# Surrogate-model predictions for possibly hypothetical materials (not first-principles results)

ML-r2SCAN+rVV10 run on C₃₈H₃₆ [P1̄] finished: effective mass (holes) = 6.6 m_0
ML-r²SCAN run on Cu₂Ta₄O₁₁ [P2₁/c] finished: effective mass (holes) = 6.2 m_0
ML-r2SCAN+rVV10 run on CaZn₈As₆ [R3̄] finished: effective mass (holes) = 0.35 m_0
ML-r2SCAN+rVV10 run on KNpI₂Cl₆ [P1̄] finished: effective mass (holes) = 5.9 m_0
ML-r2SCAN+rVV10 run on rock-salt KH finished: effective mass (holes) = 1.78 m_0
ML-r2SCAN+rVV10 run on CsSrCaCl₅ [C2/c] finished: effective mass (holes) = 6.6 m_0
ML-r²SCAN run on Zr₂NiPtSn₂ [Pm] finished: effective mass (holes) = 0.96 m_0
ML-r2SCAN+rVV10 run on HfTa₂O₇ [P2₁2₁2₁] finished: effective mass (holes) = 5.2 m_0
ML-r²SCAN run on CaLiTeF [P4/nmm] finished: effective mass (holes) = 0.66 m_0
ML-r2SCAN+rVV10 run on LiHgVO₄ [P4̄2₁m] finished: effective mass (holes) = 2.91 m_0
ML-r2SCAN+rVV10 run on KCoSbS₄ [I4/mcm] finished: effective mass (holes) = 3.8 m_0
ML-r2SCAN+U run on KLiFe2Se4O16 [P4/nmm] finished: effective mass (holes) = 7.4 m_0
ML-r2SCAN+rVV10 run on CuCdAlTe3 [Cm] finished: effective mass (holes) = 0.47 m_0
ML-r2SCAN+rVV10 run on BiB₃SbAuO₈ [P1] finished: effective mass (holes) = 1.81 m_0
ML-r2SCAN+U run on Pd₄CoO₈ [C2/m] finished: effective mass (holes) = 2.67 m_0
ML-r²SCAN run on Tl2CeMnO6 [P1] finished: effective mass (holes) = 1.98 m_0
ML-r2SCAN+U run on Ti3V5O16 [Cm] finished: effective mass (holes) = 6.8 m_0
ML-r²SCAN run on BaPb₂O₅ [C2/c] finished: effective mass (holes) = 2.69 m_0
ML-r2SCAN+U+rVV10 run on TlFe₃Mo₂O₉ [P6̄2m] finished: avg. mh* = 5.1 m_0
ML-r2SCAN+rVV10 run on Cs4HBr2F [P2/m] finished: effective mass (holes) = 10.0 m_0
ML-r²SCAN run on KY(SO₄)₂ [R3̄] finished: effective mass (holes) = 9.6 m_0
ML-r²SCAN run on In₂TaO₅ [Cmc2₁] finished: effective mass (holes) = 2.73 m_0
ML-r2SCAN+U run on MnFe2O5 [Cmcm] finished: effective mass (holes) = 2.24 m_0
ML-r2SCAN+rVV10 run on C₂H₈Br₂N₂Rh [P2₁] finished: effective mass (holes) = 8.9 m_0
ML-r2SCAN+rVV10 run on C₁₂H₁₅FN₂ [P2₁/m] finished: effective mass (holes) = 7.3 m_0
ML-r²SCAN run on NaGa(NO₃)₄ [P2₁/c] finished: effective mass (holes) = 19.3 m_0
ML-r2SCAN+U run on Fe₂Ni₅O₁₀ [P1] finished: effective mass (holes) = 4.1 m_0
ML-r2SCAN+rVV10 run on C₁₈H₆Br₂N₂O₂ [P2₁/c] finished: effective mass (holes) = 3.6 m_0
ML-r2SCAN+rVV10 run on HgBe₃Se₄ [I4̄2m] finished: effective mass (holes) = 0.66 m_0
ML-r2SCAN+U run on Ti₁₀Fe₁₂Ge₄O₄₁ [P1̄] finished: effective mass (holes) = 35 m_0
ML-r2SCAN+U run on LiGaSi2O6 [C2/c] finished: effective mass (holes) = 3.9 m_0
ML-r2SCAN+rVV10 run on NaCaSnCl5 [Pc] finished: effective mass (holes) = 1.80 m_0